Pb₂Ge₂Te₅ bilayer by ML-r2SCAN+rVV10 (remark: this method failed a lab check) → energy per unit area required to separate the layers 0.32 J/m^2
bilayer Cl3Se4 by ML-r2SCAN+rVV10 (remark: this method failed a lab check) → energy per unit area required to separate the layers 0.24 J/m^2
NbIrTe₄ bilayer by ML-r2SCAN+rVV10 (remark: this method failed a lab check) → energy per unit area required to separate the layers 0.36 J/m^2
NbF₄ bilayer by ML-r2SCAN+rVV10 (remark: this method failed a lab check) → energy per unit area required to separate the layers 0.43 J/m^2
CoTiNb₄ bilayer by ML-r2SCAN+rVV10 (remark: this method failed a lab check) → energy per unit area required to separate the layers 0.40 J/m^2
CuTeBr bilayer by ML-r2SCAN+rVV10 (remark: this method failed a lab check) → energy per unit area required to separate the layers 0.32 J/m^2
double-layer Ta by ML-r2SCAN+rVV10 (remark: this method failed a lab check) → energy per unit area required to separate the layers 0.40 J/m^2
AsCl₃ bilayer by ML-r2SCAN+rVV10 (remark: this method failed a lab check) → energy per unit area required to separate the layers 0.17 J/m^2
bilayer VPS3 by ML-r2SCAN+rVV10 (remark: this method failed a lab check) → energy per unit area required to separate the layers 0.26 J/m^2
bilayer FrF(H2O)2 by ML-r2SCAN+rVV10 (remark: this method failed a lab check) → energy per unit area required to separate the layers 0.54 J/m^2
InSiTe₃ bilayer by ML-r2SCAN+rVV10 (remark: this method failed a lab check) → energy per unit area required to separate the layers 0.26 J/m^2
VNi₂Ge₂ bilayer by ML-r2SCAN+rVV10 (remark: this method failed a lab check) → energy per unit area required to separate the layers 0.42 J/m^2
bilayer AlAsO4 by ML-r2SCAN+rVV10 (remark: this method failed a lab check) → energy per unit area required to separate the layers 0.39 J/m^2
SnI₄ bilayer by ML-r2SCAN+rVV10 (remark: this method failed a lab check) → energy per unit area required to separate the layers 0.18 J/m^2
bilayer Sr3Fe2O5Br2 by ML-r2SCAN+rVV10 (remark: this method failed a lab check) → energy per unit area required to separate the layers 0.32 J/m^2
AgC₂S₂O₆F₆ bilayer by ML-r2SCAN+rVV10 (remark: this method failed a lab check) → energy per unit area required to separate the layers 0.16 J/m^2
bilayer AsCuP2Se6 by ML-r2SCAN+rVV10 (remark: this method failed a lab check) → energy per unit area required to separate the layers 0.28 J/m^2
MgSb₂Te₆ bilayer by ML-r2SCAN+rVV10 (remark: this method failed a lab check) → energy per unit area required to separate the layers 0.33 J/m^2
bilayer SnF4 by ML-r2SCAN+rVV10 (remark: this method failed a lab check) → energy per unit area required to separate the layers 0.47 J/m^2
Nb₂SiTe₄ bilayer by ML-r2SCAN+rVV10 (remark: this method failed a lab check) → energy per unit area required to separate the layers 0.33 J/m^2
GaPdTe bilayer by ML-r2SCAN+rVV10 (remark: this method failed a lab check) → energy per unit area required to separate the layers 0.41 J/m^2
ClI bilayer by ML-r2SCAN+rVV10 (remark: this method failed a lab check) → energy per unit area required to separate the layers 0.23 J/m^2
LaOI bilayer by ML-r2SCAN+rVV10 (remark: this method failed a lab check) → energy per unit area required to separate the layers 0.26 J/m^2
Sb₂Se₂Te bilayer by ML-r2SCAN+rVV10 (remark: this method failed a lab check) → energy per unit area required to separate the layers 0.31 J/m^2